{"formula": "trigonal Nb2LiS4", "sg": "P3m1", "xc": "ML-r2SCAN+rVV10", "resistivity–mean free path product along the worst axis [×10⁻¹⁶ Ω m²]": 252}